Surrogate-model predictions for materials that may not exist:

ML-r²SCAN, quasi-harmonic to first order gives La3Zn5NiAu2 (space group Cmcm) an αV/3 at room temperature (r2SCAN) of 16 ppm/K.

ML-r²SCAN+U predicts that Gd4Ti2Ru4WO20 (space group P-1) has a direction-averaged coefficient of linear thermal expansion (CLTE) at room temperature of 6 ppm/K.